Values estimated by a neural network for possibly hypothetical materials (not first-principles results):

CuKSe2 [R32]; ML-HSE06; predicted band gap 1.04 eV
Cs4Ac3BiTeS7 [R3]; ML-HSE06 with spin-orbit coupling; predicted band gap 2.84 eV